tetragonal NbAgF$_{6}$ in P4$_{2}$/mcm by ML-r²SCAN → predicted band gap 3.3 eV
orthorhombic MnCa$_{4}$O$_{5}$ in Cmc2$_{1}$ by ML-r2SCAN+U → predicted band gap 2.6 eV